Machine-learning estimates (not simulated directly)

| Formula | Symmetry | Functional | Remark | Predicted band gap [eV] |
|---|---|---|---|---|
| Ho6MgBi2 | #189 | ML-r2SCAN | 4f levels left out | 0.00 |
| La2MgZr | P4/mmm | ML-r2SCAN | - | 0.00 |
| GdAg16Al7Ga8O32 | #82 | ML-r2SCAN | - | 0.78 |
| Ti63SbN64 | Fm-3m | ML-r2SCAN | - | 0.00 |
| TiV3N | #62 | ML-r2SCAN | - | 0.00 |
| AcMo2Si2 | I4/mmm | ML-r2SCAN | - | 0.00 |
| Gd2Mo2O7 | #227 | ML-r2SCAN | - | 0.00 |
| ZrTa2O7 | #52 | ML-r2SCAN | - | 3.48 |
| Co5Zn | #193 | ML-BEEF-vdW | - | 0.00 |
| Ca4As2O | P21/m | ML-r2SCAN+rVV10 | - | 1.28 |
| La7Rh(PO4)8 | #1 | ML-r2SCAN+U | - | 2.10 |
| Rh2ZnAs | #26 | ML-r2SCAN+rVV10 | - | 0.00 |
| Sn4GeSe3 | #147 | ML-r2SCAN+rVV10 | - | 0.00 |
| BeZnSi2P4 | #1 | ML-r2SCAN | - | 1.53 |
| CsLiLaCl5 | C2/c | ML-r2SCAN+rVV10 | - | 5.18 |
| Y2PuNb2S2N | #187 | ML-r2SCAN | - | 0.00 |